Learned estimates of DFT results for materials that may not exist (not calculations)

Task: estimate the ML-r²SCAN+rVV10 shifted to the HSE06 gap result for CsNdTeSe in R3m.
Answer: birefringence at long wavelengths 0.12

Q: What does ML-r²SCAN shifted to the HSE06 gap give for SrAg2SiO4 in I222?
A: The birefringence at long wavelengths is 0.04.